A fitted model's guesses for real and hypothetical materials.

Task: estimate the ML-r2SCAN+rVV10 result for MgHgCd2Se4 in I-42m (for T = 300 K).
Answer: 100 × κ_C/(κ_P + κ_C) 8.7

Q: What does ML-r²SCAN give for La3InCrTe7 in P1 (for T = 300 K)?
A: The 100 × κ_C/(κ_P + κ_C) is 28.9.

Task: estimate the ML-r²SCAN result for Sr3AlCNCl2 in Pnma (for T = 300 K).
Answer: 100 × κ_C/(κ_P + κ_C) 11.2

Task: estimate the ML-r²SCAN result for DyPdSb in F-43m (at 300 K).
Answer: 100 × κ_C/(κ_P + κ_C) 0.9

Task: estimate the ML-r²SCAN result for NaHf2AlZnF14 in P-1 (at 300 K).
Answer: 100 × κ_C/(κ_P + κ_C) 35.7

Q: What does ML-r²SCAN give for KSnClO6 in P6_322 (for T = 300 K)?
A: The 100 × κ_C/(κ_P + κ_C) is 7.7.

Task: estimate the ML-r²SCAN result for aluminium vanadate (AlVO4) in R-3c (for T = 300 K).
Answer: 100 × κ_C/(κ_P + κ_C) 4.8

Q: What does ML-r2SCAN+rVV10 give for stannite-type Cu2CdSnTe4 (for T = 300 K)?
A: The 100 × κ_C/(κ_P + κ_C) is 1.8.

Task: estimate the ML-r2SCAN+rVV10 result for Cs2CaMgSb2 in P-4m2 (at 300 K).
Answer: 100 × κ_C/(κ_P + κ_C) 4.0

Task: estimate the ML-r²SCAN result for SrTmInO4 in Pmc21 (at 300 K).
Answer: 100 × κ_C/(κ_P + κ_C) 8.6

Q: What does ML-r2SCAN+rVV10 give for SrY5Te8Mo3WSe6 in P-6m2 (for T = 300 K)?
A: The 100 × κ_C/(κ_P + κ_C) is 7.8.

Task: estimate the ML-r2SCAN+rVV10 result for SrSe2 in C2/c (for T = 300 K).
Answer: 100 × κ_C/(κ_P + κ_C) 5.4

Task: estimate the ML-r2SCAN+U result for CaPGa2O6 in C2/c (at 300 K).
Answer: 100 × κ_C/(κ_P + κ_C) 10.4

Task: estimate the ML-r²SCAN result for In5S5Br in Pmn21 (at 300 K).
Answer: 100 × κ_C/(κ_P + κ_C) 33.8

Q: What does ML-r2SCAN+U give for Au2Fe(AsO4)3 in C2/c (at 300 K)?
A: The 100 × κ_C/(κ_P + κ_C) is 15.5.

Q: What does ML-r²SCAN give for Y2SbRhO6 in R-3 (for T = 300 K)?
A: The 100 × κ_C/(κ_P + κ_C) is 12.2.

Q: What does ML-r²SCAN give for Tl2Sn4O11 in C2/c (for T = 300 K)?
A: The 100 × κ_C/(κ_P + κ_C) is 15.4.

Q: What does ML-r²SCAN give for BaCa(SO4)2 in R-3 (for T = 300 K)?
A: The 100 × κ_C/(κ_P + κ_C) is 14.4.

Q: What does ML-r2SCAN+rVV10 give for boron disulfide (BS2) in P-1 (for T = 300 K)?
A: The 100 × κ_C/(κ_P + κ_C) is 2.6.

Task: estimate the ML-r2SCAN+rVV10 result for SrGa2Te2S2 in Cccm (for T = 300 K).
Answer: 100 × κ_C/(κ_P + κ_C) 7.2

Task: estimate the ML-r2SCAN+U result for chromium(III) borate (CrBO3) in Pnma (for T = 300 K).
Answer: 100 × κ_C/(κ_P + κ_C) 0.8

Task: estimate the ML-r²SCAN result for BaCu4ZrO(PO4)4 in P42_12 (for T = 300 K).
Answer: 100 × κ_C/(κ_P + κ_C) 19.5

Task: estimate the ML-r²SCAN result for Cs2Ra2H3F3 in R-3 (for T = 300 K).
Answer: 100 × κ_C/(κ_P + κ_C) 11.5

Q: What does ML-r²SCAN give for LiPrO2 in I4_1/amd (for T = 300 K)?
A: The 100 × κ_C/(κ_P + κ_C) is 13.4.